These calculated values have been blurred a little, so none is exact

The silicon–vacancy complex (Si_B–V_N) in hexagonal boron nitride was studied in approximate hybrid DFT (HSE06), where its pair binding energy (Si_B (q = -1) + V_N (q = 0) -> (Si_B–V_N) (q = -1), > 0 is attractive) equals 4.54 eV. The vacancy–vacancy complex (V_Mg–V_O) in periclase (magnesia) was studied in approximate hybrid DFT (HSE06), where its pair binding energy (neutral defects, > 0 is attractive) equals 6.99 eV. Within approximate hybrid DFT (HSE06), C on O's site next to C on O's site in β-Ga2O3 (C2/m) is found to have a pair binding energy (neutral defects, > 0 is attractive) of 1.87 eV. The tantalum–hydrogen complex (Ta_Zr–Hᵢ) in m-zirconium oxide was studied in approximate hybrid DFT (HSE06), where its pair binding energy (Fermi energy at mid-gap, > 0 is attractive) equals 0.2 eV. Within approximate hybrid DFT (HSE06), the fluorine–lanthanum complex (F_O–La_Hf) in monoclinic ordered Hf₀.₅Zr₀.₅O₂ (Pc) (atomically ordered alloy) is found to have a pair binding energy (F_O (q = +1) + La_Hf (q = -1) -> (F_O–La_Hf) (q = 0), > 0 is attractive) of 0.13 eV. Hf on Si's site next to N on O's site in alpha-quartz SiO2 (P3221) was studied in approximate hybrid DFT (HSE06) (remark: the host may rearrange around Hf_Si–N_O(+4); Hf_Si–N_O(+4) may not be converged), where its pair binding energy (Fermi energy at the valence band edge, > 0 is attractive) equals 1.97 eV. Within approximate hybrid DFT (HSE06), the lanthanum–vacancy complex (La_Al–V_O) in alpha-aluminium oxide (R3̄c) is found to have a pair binding energy (neutral defects, > 0 is attractive) of 0.72 eV. Within approximate hybrid DFT (HSE06), the yttrium–yttrium complex (Y_La–Y_La) in A-lanthanum(III) oxide is found to have a pair binding energy (Fermi level at the host's own trapped hole's level, > 0 is attractive) of 0.25 eV. The aluminum–tin complex (Al_Hf–Sn_Hf) in monoclinic hafnium dioxide was studied in approximate hybrid DFT (HSE06), where its pair binding energy (Al_Hf (q = -1) + Sn_Hf (q = 0) -> (Al_Hf–Sn_Hf) (q = -1), > 0 is attractive) equals 0.13 eV. Within approximate hybrid DFT (HSE06), the carbon–silicon complex (C_N–Si_Ga) in hexagonal gallium(III) nitride is found to have a pair binding energy (C_N (q = -1) + Si_Ga (q = +1) -> (C_N–Si_Ga) (q = 0), > 0 is attractive) of 0.76 eV. The carbon–nitrogen complex (Cᵢ–Nᵢ) in c-elemental silicon was studied in approximate hybrid DFT (HSE06), where its pair binding energy (Fermi energy at the valence band edge, > 0 is attractive) equals 2.43 eV. Within approximate hybrid DFT (HSE06), the magnesium–vacancy complex (Mg_In–V_In) in bixbyite indium sesquioxide (Ia3̄) (remark: Mg_In–v_In(+2) can rearrange into a lower defect; the host may rearrange around Mg_In–v_In(+2); the host may rearrange around Mg_In(+1); v_In(+2) can rearrange into a lower defect; the host may rearrange around v_In(+2)) is found to have a pair binding energy (Fermi level at the host's own trapped hole's level, > 0 is attractive) of 0.93 eV. O on P's site next to a vacancy of In in zinc-blende InP (F-43m) was studied in approximate hybrid DFT (HSE06) (remark: O_P–v_In can rearrange into a lower defect; v_In can rearrange into a lower defect), where its pair binding energy (O_P (q = +1) + V_In (q = -3) -> (O_P–V_In) (q = -2), > 0 is attractive) equals 2.01 eV. Within approximate hybrid DFT (HSE06), the oxygen–phosphorus complex (O_C–P_Si) in 4H-carborundum is found to have a pair binding energy (Fermi energy at the conduction band edge, > 0 is attractive) of 1.74 eV. The boron–sulfur complex (B_Ga–S_As) in ZB gallium(III) arsenide was studied in approximate hybrid DFT (HSE06), where its pair binding energy (B_Ga (q = 0) + S_As (q = +1) + e⁻ -> (B_Ga–S_As) (q = 0), > 0 is attractive) equals 0.25 eV. Within approximate hybrid DFT (HSE06), Li on Be's site next to interstitial H in wurtzite BeO (P63mc) is found to have a pair binding energy (Li_Be (q = 0) + Hᵢ (q = +1) -> (Li_Be–Hᵢ) (q = +1), > 0 is attractive) of -0.02 eV. The calcium–hydrogen complex (Ca_La–Hᵢ) in rhombohedral lanthanum aluminum oxide (R3̄c) was studied in approximate hybrid DFT (HSE06), where its pair binding energy (neutral defects, > 0 is attractive) equals 5.51 eV. Within approximate hybrid DFT (HSE06), the hafnium–phosphorus complex (Hf_Si–P_Si) in β-trisilicon tetranitride is found to have a pair binding energy (Hf_Si (q = 0) + P_Si (q = +1) -> (Hf_Si–P_Si) (q = +1), > 0 is attractive) of 0.4 eV. Te on Sb's site next to Te on Sb's site in zinc-blende GaSb (F-43m) was studied in approximate hybrid DFT (HSE06), where its pair binding energy (Te_Sb (q = +1) + Te_Sb (q = +1) -> (Te_Sb–Te_Sb) (q = +2), > 0 is attractive) equals -0.58 eV. Within approximate hybrid DFT (HSE06), the silver–vacancy complex (Ag_Zn–V_S) in zinc-blende ZnS is found to have a pair binding energy (neutral defects, > 0 is attractive) of 1.34 eV. The carbon–titanium complex (C_N–Ti_Al) in w-aluminium nitride was studied in approximate hybrid DFT (HSE06), where its pair binding energy (neutral defects, > 0 is attractive) equals 3.37 eV.